# Learned estimates of DFT results for possibly hypothetical materials

compound  symmetry  system  functional  remark  result
BaSe2 (barium diselenide)  C2/c, no. 15  -  ML-r²SCAN+rVV10  -  electron effective mass m* 0.32 m₀
Rb2Li2GeO4(001) slab  P-1, no. 2  from the bulk band edges  ML-DFT-HSE06  -  ionization potential (IP) 4.25 eV
crystalline Ti3HfN4 on amorphous Al2O3  -  -  ML-DFT-r2SCAN  a learned potential made the glass; this method failed a lab check  gate electrode EWF 3.27 eV
CaRhGe3(010) slab  Cmmm, no. 65  -  ML-DFT-r2SCAN  -  work function φ 4.12 eV